CsBSe$_{2}$SO$_{11}$ [Imma] was studied in ML-r2SCAN + SOC, where its conduction-band spin splitting equals 0 meV. Within ML-r2SCAN meta-GGA, the neutral Cu vacancy in CuVSi [Pnma] (Cu-rich) is found to have an E$_{f}$ (unrelaxed) of 1.1 eV. Within ML-r2SCAN meta-GGA, Zn3In9Ni8Pd4 [P-6m2] is found to have a ρ·λ of 14 ×10⁻¹⁶ Ω m². Ca2NiCuGa [Imm2] was studied in ML-r2SCAN meta-GGA, where its volume equals 20 A^3/atom. Al$_{4}$RhNiFe$_{2}$ [Amm2] was studied in ML-r2SCAN meta-GGA, where its Fermi velocity v$_{F}$ (rms) equals 3.2 ×10⁵ m/s. C$_{18}$H$_{18}$N$_{4}$O$_{8}$S$_{2}$Mg [P$\bar{1}$] was studied in ML-r2SCAN + SOC, where its r2SCAN+SOC band gap equals 2.6 eV. Within ML-r2SCAN with HSE06's shift, amorphous B71La15W14 oxide (remark: a learned potential made the glass; this method failed a lab check) is found to have a refractive index at 633 nm of 1.69. HfIn8 [C2/m] was studied in ML-r2SCAN meta-GGA, where its ratio of absorption cross-section to particle volume for a small sphere suspended in water at wavelengths of 700 to 1350 nm equals 2.1 μm²/μm³. Sn$_{2}$CoSc$_{2}$ [C2/m] was studied in ML-r2SCAN meta-GGA, where its interband part of Im ε(ω) at a photon energy of 2 eV equals 18. A N-on-O antisite in Mg$_{2}$OCN$_{2}$ [R$\bar{3}$m] (in the growth that favours it most) was studied in ML-r2SCAN with HSE06 band edges (remark: further charges may be stable), where its defect formation energy at the valence band maximum (q = -1) equals 4.0 eV. The (100) surface plane of Ba$_{2}$Ho$_{2}$O$_{5}$ [Pnma] was studied in ML-r2SCAN meta-GGA, where its tensile surface stress τ averaged over in-plane directions equals 0.3 N/m. RuNaRb$_{2}$Br$_{6}$ [C2/m] was studied in ML-r2SCAN+rVV10, where its hole DOS effective mass equals 6 m_0.